Estimates for ideal, clean interfaces

Compound  Method  Remark  Result
CsCl-type LiTl(110)/tetragonal Ta2B(001) interface  ML-r2SCAN+rVV10  -  work of separation (WoS) 2.31 J/m²
orthorhombic Co2Si(101)/trirutile ZnSb2O6(101) interface  ML-r2SCAN+rVV10  this method failed a lab check: work of separation  work of separation (WoS) 1.98 J/m²
Ir(001)–TaN-ended TaN(10−11) (tungsten carbide structure) interface  ML-r2SCAN+rVV10  this method has passed no lab check, and failed one on pairs that react  interfacial cleavage energy 4.65 J/m²
Cmcm ScSi(010) on P42/mnm ZnF2(100)  ML-r2SCAN+rVV10  this method failed a lab check: work of separation  work of separation (WoS) 1.44 J/m²
trigonal Ti2O(01-11)/cubic Fe(100) interface  ML-r2SCAN+rVV10  -  work of separation (WoS) 4.28 J/m²
monoclinic TaSb2(10-1)/rhombohedral Ti5Al2C3(0001) interface  ML-r2SCAN+rVV10  -  work of separation (WoS) 2.77 J/m²
tetragonal HfSiS(001)/cubic ScN(100) interface  ML-r2SCAN+rVV10  this method failed a lab check: work of separation  work of separation (WoS) 0.58 J/m²
orthorhombic Cu3Ge(100)/tetragonal CuBSe2(103) interface  ML-r2SCAN+rVV10  this method failed a lab check: work of separation  work of separation (WoS) 1.17 J/m²
C2/m Nb2Se(001) on P63/mmc Mg(0001)  ML-r2SCAN+rVV10  -  work of separation (WoS) 1 J/m²
trigonal Co2AlSi2(01-11)/monoclinic LaTaO4(001) interface  ML-r2SCAN+rVV10  this method failed a lab check: work of separation  work of separation (WoS) 0.89 J/m²
monoclinic HfTe3(001)/tetragonal CoPt(101) interface  ML-r2SCAN+rVV10  -  work of separation (WoS) 1.26 J/m²
I4/mcm Nb5Si3(100) on Fm-3m HfB12(100)  ML-r2SCAN+rVV10  -  work of separation (WoS) 4.96 J/m²
Pm-3m TbMg(100) on I4/mmm Mn2Au(001)  ML-r2SCAN+rVV10  -  work of separation (WoS) 2.88 J/m²
β′-TaRu(101)/tetragonal Pr2O2Te(101) interface  ML-r2SCAN+rVV10  this method failed a lab check: work of separation  work of separation (WoS) 1.48 J/m²
rhombohedral PdCoO2(01-12)/D0a TaNi3(100) interface  ML-r2SCAN+rVV10  -  work of separation (WoS) 3.15 J/m²
Cmcm CrB(010) on Pm-3m CsPbBr3(100)  ML-r2SCAN+rVV10  this method failed a lab check: work of separation  work of separation (WoS) 1.21 J/m²
cubic PbTe(100)/tetragonal BaTiO3(100) interface  ML-r2SCAN+rVV10  -  work of separation (WoS) 0.55 J/m²
Fe(110) on Hf-ended HfB2(0001) (aluminium diboride structure)  ML-r2SCAN+rVV10  this method has passed no lab check, and failed one on pairs that react  interfacial cleavage energy 4.87 J/m²
cubic Si(110)/trigonal BaMg2P2(0001) interface  ML-r2SCAN+rVV10  -  work of separation (WoS) 1.17 J/m²
tetragonal Nb4N5(100)/CsCl-type HoHg(110) interface  ML-r2SCAN+rVV10  -  work of separation (WoS) 2.68 J/m²
cubic SrTl(111)/cubic YPt3(110) interface  ML-r2SCAN+rVV10  -  work of separation (WoS) 3.03 J/m²
orthorhombic CrB(010)/cubic LaH2(111) interface  ML-r2SCAN+rVV10  -  work of separation (WoS) 2.24 J/m²
fcc Al(111)/rhombohedral MgPSe3(0001) interface  ML-r2SCAN+rVV10  this method failed a lab check: work of separation  work of separation (WoS) 0.35 J/m²
cubic ScPt3(100)/monoclinic MoO2(010) interface  ML-r2SCAN+rVV10  -  work of separation (WoS) 2.34 J/m²